ML-r2SCAN meta-GGA gives CCo3Gd (Pm-3m) a vibrational free energy (50 K) of 43.4 meV/atom. ML-r2SCAN meta-GGA gives LaY3Si4Pd3Pt (P2/c) a vibrational free energy (50 K) of 31.5 meV/atom. ML-r2SCAN meta-GGA predicts that BaCs2Ga4Ge4O16 (Iba2) has a vibrational free energy (50 K) of 66.4 meV/atom. ML-r2SCAN meta-GGA gives disodium tellurate (Pbcn) a vibrational free energy (50 K) of 63.8 meV/atom. ML-r2SCAN meta-GGA predicts that Ca2ErRuO6 (P21/c) has a vibrational free energy (50 K) of 60.7 meV/atom. ML-r2SCAN meta-GGA gives AsO6SbZn (P-31c) a vibrational free energy (50 K) of 76.3 meV/atom. ML-r2SCAN meta-GGA predicts that Ba2ZnO3 (Pnma) has a vibrational free energy (50 K) of 41.0 meV/atom. ML-r2SCAN meta-GGA predicts that LaSn2Zn2 (P4/nmm) has a vibrational free energy (50 K) of 19.5 meV/atom. ML-r2SCAN meta-GGA predicts that IrK6Na2O8Ru (C2/c) has a vibrational free energy (50 K) of 48.1 meV/atom. ML-r2SCAN+U predicts that Ba3F15FeMn3 (Pmm2) has a vibrational free energy (50 K) of 41.3 meV/atom. ML-r2SCAN meta-GGA predicts that Nd2S2Se (P-3m1) has a vibrational free energy (50 K) of 29.2 meV/atom. ML-r2SCAN+rVV10 predicts that Cd3SeTe2 (Fdd2) has a vibrational free energy (50 K) of 17.8 meV/atom. ML-r2SCAN+rVV10 gives Cu2InSbO4 (P1) a vibrational free energy (50 K) of 53.6 meV/atom. ML-r2SCAN meta-GGA predicts that cotunnite-type barium hydride has a vibrational free energy (50 K) of 93.4 meV/atom. ML-r2SCAN meta-GGA gives MoSb (I4/mmm) a vibrational free energy (50 K) of 28.6 meV/atom. ML-r2SCAN meta-GGA predicts that GdInSi (I4/mmm) has a vibrational free energy (50 K) of 26.4 meV/atom. ML-r2SCAN meta-GGA gives CsO8RbRe2 (R-3m) a vibrational free energy (50 K) of 62.1 meV/atom. ML-r2SCAN meta-GGA gives CuBe2BS4 (I-4) a vibrational free energy (50 K) of 69.2 meV/atom. ML-r2SCAN+rVV10 predicts that AlFr3H24In2N12 (P4/n) has a vibrational free energy (50 K) of 197.2 meV/atom. ML-r2SCAN+U predicts that Ba3Co10S17 (R-3m) has a vibrational free energy (50 K) of 44.8 meV/atom. ML-r2SCAN+rVV10 gives AgSe7SnY3 (P63) a vibrational free energy (50 K) of 23.4 meV/atom. ML-r2SCAN+U predicts that CaCuF6 (R-3) has a vibrational free energy (50 K) of 51.1 meV/atom. ML-r2SCAN meta-GGA gives In2Li2S6Si (Pm) a vibrational free energy (50 K) of 44.1 meV/atom. ML-r2SCAN meta-GGA gives MgO9SiThTi2 (P-1) a vibrational free energy (50 K) of 76.6 meV/atom. ML-r2SCAN+U gives AgCoCuF6 (P-1) a vibrational free energy (50 K) of 45.5 meV/atom. ML-r2SCAN meta-GGA predicts that Hf6N7Ni2Ti3 (Cm) has a vibrational free energy (50 K) of 58.4 meV/atom. ML-r2SCAN meta-GGA gives calcium sulphate (Pmn21) a vibrational free energy (50 K) of 90.3 meV/atom. ML-r2SCAN meta-GGA predicts that Ba5Dy8Mg4O21 (I4/m) has a vibrational free energy (50 K) of 53.6 meV/atom. ML-r2SCAN meta-GGA gives GeSiSn2 (P2/m) a vibrational free energy (50 K) of 33.0 meV/atom. ML-r2SCAN meta-GGA gives Ge2Pd (Cmce) a vibrational free energy (50 K) of 24.1 meV/atom. ML-r2SCAN+rVV10 gives BeCd2Se3 (Cmc21) a vibrational free energy (50 K) of 32.9 meV/atom. ML-r2SCAN+U gives Ba3O17Ti10 (R-3m) a vibrational free energy (50 K) of 63.0 meV/atom.